Wherever a method is named below, the value is a machine-learned estimate of what it would give, not a calculation or measurement. Some random noise has been added.

The estimated HSE06 result for the complex binding energy for neutral pair from neutral constituents (isolated defects minus complex) of an O–Re defect pair (OGe–ReGe) in α-germanium is 1.9 eV.
Entry for a single Mn interstitial attached to a dopant-vacancy complex of composition MgV in Si: estimated HSE06 interstitial binding energy (relative to the existing neutral cluster and a distant neutral interstitial, positive if bound) = 1.99 eV.
Estimated HSE06 predicts the stepwise interstitial binding energy for a vacant site bordered by three As in substitutional positions in Ge after capturing interstitial Cr (remark: all defects neutral) to be 2.77 eV.
For the complex binding energy (> 0 is attractive) for neutral pair from neutral constituents of the cadmium–magnesium complex (Cd$_\text{Ge}$–Mg$_\text{Ge}$) in Ge, estimated HSE06 yields about 1.1 eV.
Next is a vacancy with one P and two Al on neighbouring lattice sites in silicon (Si), where estimated HSE06 puts the overall cluster binding energy (all species neutral, positive when more stable than the fully separated parts) at 4.2 eV.
Turning to a H substitutional on Si complexed with a N substitutional on Si in zinc-blende SiGe (F-43m, No. 216, ordered alloy phase), the estimated HSE06 association energy (neutral pair from neutral constituents, positive means attraction) amounts to about 1.4 eV.
In estimated HSE06, the pair binding energy (energy cost of separating the pair) for neutral pair from neutral constituents associated with the Sᵢ–O_{Ge} pair in diamond-cubic Ge is 2.6 eV.
Estimated HSE06 binding energy (positive if they attract) (between neutral defects) for the Nb-Ta pair (Nbᵢ–Taᵢ) in Si: 0.9 eV.
In this work, the binding energy (positive if they attract) (between neutral defects) for a Bi–Cr defect pair (Bi_Ge–Cr_i) in germanium at the estimated HSE06 level is 0.29 eV.
Within the estimated HSE06 approximation, the incremental binding energy (separate cluster and interstitial minus the combined complex, all neutral) for an interstitial Mo atom bound to the Mg3V complex in diamond-cubic Ge takes the value 2.6 eV.
The estimated HSE06 result for the pair binding energy for neutral pair from neutral constituents (energy cost of separating the pair) of a Zr–Zr defect pair (Zr_Si–Zr_Si) in Si-I is 2.2 eV.
Question: For an interstitial Na atom added to a vacancy decorated with four B on adjacent substitutional sites in diamond-cubic germanium (Fd3̄m), what is the interstitial trapping energy (energy before capture minus energy after, neutral charge states throughout) in estimated HSE06? Answer: about 3.24 eV.
Within the estimated HSE06 approximation, the total cluster binding energy for a monovacancy with one Si and three Al substituted in its first shell in α-Ge (remark: all defects neutral) takes the value 1.3 eV.
